{"formula": "Nb12Ga3Ni4B3Rh3", "sg": "C2/m", "case": "neutral Ni vacancy, Ni-rich", "xc": "ML-DFT (r2SCAN)", "formation energy [eV]": 2.13}
{"formula": "InGaAs (In fraction 0.25)/In0.1875Al0.8125As0.8125P0.1875 heterojunction, pseudomorphic on GaAs(001)", "xc": "ML-HSE06+SOC", "remark": "this method failed a lab check", "electron barrier from the first layer into the second [eV]": 0.38}
{"formula": "Bi8PtGa2", "sg": "C2/m", "xc": "ML-DFT (r2SCAN)", "plasma frequency [eV]": 3.91}
{"formula": "Mg2RuGe2", "sg": "C2/m", "case": "(20-1) surface", "xc": "ML-DFT-PBEsol", "work function [eV]": 3.60}
{"formula": "Cu2ZnGeSe2S2", "sg": "Pmn21", "case": "Al on Ge's site, in the growth that favours it most", "xc": "ML-r2SCAN with HSE06 band edges", "remark": "further charges may be stable", "formation energy with Fermi level in mid gap [eV]": 0.28}
{"formula": "monoclinic WMoMnO7", "sg": "P2/c", "xc": "ML-HSE06, on the structure from r2SCAN+U", "electronic permittivity": 4.75}
{"formula": "β-(Al0.75Ga0.25)2O3/β-Al0.5In0.25Ga1.25O3 heterojunction, pseudomorphic on β-Al0.75Ga1.25O3(010)", "xc": "an ML model of a dielectric-dependent hybrid+SOC", "remark": "this method failed a lab check", "hole barrier from the first layer into the second [eV]": -0.27}
{"formula": "CoSn2/GaAs(001) contact", "xc": "ML-r2SCAN with HSE06 band edges", "remark": "this method failed a lab check", "electron barrier [eV]": 0.71}
{"formula": "monoclinic NpSr2Rb3O6", "sg": "C2/m", "xc": "ML-hybrid DFT (HSE06)", "electronic permittivity": 3.20}
{"formula": "melt-quenched amorphous ZrO2–HfO2–GeO2 (91 mol% ZrO2, 6 mol% HfO2, 3 mol% GeO2)", "xc": "ML-r2SCAN+rVV10", "remark": "a learned potential made the glass", "formation energy [eV/atom]": -3.62}
{"formula": "hexagonal BeRb2SiO4 (11-20) surface", "sg": "P63mc", "xc": "ML-r2SCAN+rVV10", "ionization energy [eV]": 3.72}
{"formula": "Au", "sg": "Fm-3m", "case": "dilute Ag solute", "xc": "ML-DFT (r2SCAN)", "heat of solution from its element [eV]": -0.20}
{"formula": "amorphous Ge25As43S32", "xc": "ML-r2SCAN with HSE06's shift", "remark": "a learned potential made the glass; this method failed a lab check", "predicted Tauc gap [eV]": 1.13}
{"formula": "rhombohedral In2Cu9Zr", "sg": "R-3m", "xc": "ML-DFT (r2SCAN)", "shear modulus [GPa]": 48.5}
{"formula": "MnRh5B2", "sg": "Immm", "case": "(001) surface", "xc": "ML-DFT (r2SCAN)", "work function [eV]": 4.59}
{"formula": "tetragonal PtHoSi (112) surface", "sg": "I41md", "xc": "ML-RPBE", "adsorption energy of CH3 by RPBE [eV]": 0.47}
{"formula": "film of Ti(0001) on Zr-terminated CaZrO3(010)", "xc": "ML-r2SCAN+rVV10 with HSE06 band edges", "electron barrier [eV]": 1.28}
{"formula": "orthorhombic SrGe6N8", "sg": "Imm2", "xc": "ML-DFT (r2SCAN)", "electronic permittivity": 5.03}
{"formula": "tetragonal GaPd5Mg", "sg": "P4/mmm", "xc": "ML-DFT (r2SCAN)", "formation energy [eV per atom]": -0.48}
{"formula": "melt-quenched amorphous (ZnO)0.87(Al2O3)0.096(In2O3)0.034", "xc": "ML-DFT (r2SCAN)", "remark": "a learned potential made the glass", "static dielectric constant": 11.6}
{"formula": "cubic GaN(110) grown on tetragonal Nb3B2(110)", "xc": "ML-r2SCAN+rVV10", "remark": "this method failed a lab check", "work of separation [J/m²]": 3.69}
{"formula": "cubic elemental tin", "sg": "Fd-3m", "case": "Al in dilute solid solution", "xc": "ML-DFT (r2SCAN)", "heat of solution from its element [eV]": 0.39}
{"formula": "amorphous Y63Si31Ti6 oxide", "xc": "ML-r2SCAN+rVV10", "remark": "a learned potential made the glass", "density [g/cm³]": 4.39}
{"formula": "triclinic Ag5Tl3Rb4Br6Cl12", "sg": "P-1", "xc": "ML-hybrid DFT (HSE06)", "predicted band gap [eV]": 1.51}
{"formula": "film of Zn(0001) on MgB2(10−11)", "xc": "ML-r2SCAN+rVV10", "remark": "this method failed a lab check", "work of separation [J/m²]": 1.71}
{"formula": "B2 VTc(100)/tetragonal MgF2(110)", "xc": "ML-r2SCAN+rVV10 with HSE06 band edges", "remark": "this method failed a lab check", "electron barrier [eV]": 2.31}
{"formula": "tetragonal Fe5NiTi", "sg": "P4/mmm", "xc": "ML-DFT (r2SCAN)", "bulk modulus [GPa]": 158}
{"formula": "ZrO2 with a SbPb overlayer", "xc": "ML-DFT (r2SCAN)", "remark": "a learned potential made the glass; this method failed a lab check", "effective work function [eV]": 4.31}
{"formula": "La3HfTaTe4O4", "sg": "P212121", "xc": "ML-QSGW", "predicted band gap [eV]": 1.65}
{"formula": "MgZrS3", "sg": "R-3", "case": "(01-12) surface", "xc": "ML-DFT (r2SCAN)", "adsorption energy of F by r2SCAN [eV]": 0.04}
{"formula": "hexagonal MnBa3N3 (12-30) surface", "sg": "P63/m", "xc": "ML-DFT (r2SCAN)", "surface energy [J/m²]": 0.54}
{"formula": "tetragonal CuMn4Hf5", "sg": "P4/mmm", "xc": "ML-DFT (r2SCAN)", "shear modulus [GPa]": 57}